Surrogate-model predictions

We ran ML-predicted r²SCAN+rVV10 on P6/mmm TiB2(10-12) on P-62m Pt2Ge(10-10) and found that its separation work is 4.13 J m-2.
We ran ML-predicted r²SCAN+rVV10 on a film of tetragonal ZrS(001) on hexagonal La(0001) and found that its separation work is 1.48 J m-2.